Cs₂YBr₅ (space group Pnma, No. 62) by ML-HSE06 -> predicted energy gap 5.29 eV
MgY on Si(001) by ML-r²SCAN -> specific interface energy γi -0.73 J/m2
MgMoO₄·H₂O (space group P-1, No. 2) by ML-HSE06 -> high-frequency dielectric constant 2.77
CeNi₂B₂C (space group I4/mmm, No. 139), interstitial Ce diffusion, path: the easiest by ML-r²SCAN on a learned potential's paths -> migration barrier 1.39 eV
HgInSeI (space group P3m1, No. 156) by ML-HSE06 -> predicted energy gap 1.34 eV
Ir (space group Fm-3m), dilute Sr solute by ML-r²SCAN -> solution energy relative to the elemental solute 3.53 eV
ScPd₂Ga in contact with O-terminated diamond(001) by ML-r²SCAN with HSE06 band edges (remark: this method failed a lab check) -> n-type barrier height 3.48 eV
Ni₃S₂(10-11) contact on Te(10-10) by ML-r²SCAN+rVV10 with HSE06 band edges (remark: this method failed a lab check) -> n-type barrier height 0.31 eV
Nb(110)/La-terminated La₂SiO₅(010) (X1 oxyorthosilicate type) by ML-r²SCAN+rVV10 with HSE06 band edges -> n-type barrier height 1.73 eV
Mg0.125Zn0.875O/Mg0.1875Zn0.8125O on Cd0.0625Zn0.9375O(0001) by ML-HSE06 with spin–orbit coupling (remark: this method failed a lab check) -> barrier height for holes going from the first layer to the second layer 0.06 eV
MnSi3Sb2Te5S5 (space group P-31c) by ML-r²SCAN -> predicted energy gap 1.16 eV
(10-11)-oriented EuPd₃ surface (space group P-31m, No. 162) by ML-r²SCAN -> γ_surf 1.29 J/m2
RbY₂ScO₅ (space group Immm, No. 71) by ML-HSE06 -> predicted energy gap 5.12 eV
crystalline Ir3Ni on amorphous ZrO2 with 4.5 O/nm² between them by ML-r²SCAN (remark: a learned potential made the glass; this method failed a lab check) -> eWF 5.42 eV
Sr₄PbTe₅ (space group I4/m, No. 87) by ML-HSE06 -> predicted energy gap 2.48 eV
tin-arsenic-tellurium-selenium glass (25 at.% Sn, 13 at.% As, 39 at.% Te and 23 at.% Se) by an ML model of a learned potential -> mass density (ρ) 5.41 g/cm3